Rough figures, taken from calculations and perturbed at random

Calculations on a complex of Al on the Y site and a H_i interstitial in cubic Y2O3 [Ia-3] with approximate HSE06 yield an energy of the +1/-1 transition below the conduction band bottom of 1.43 eV.
Calculations on the Li_Ga-N_O pair in beta-Ga2O3 with approximate HSE06 yield a +3/+2 thermodynamic level below the CBM of 2.68 eV.
Calculations on substitutional Cl on the O site adjacent to the Sr-on-Zr substitution in monoclinic ZrO2 with approximate HSE06 yield a ε(-1/-2) measured down from the conduction band edge of -0.16 eV.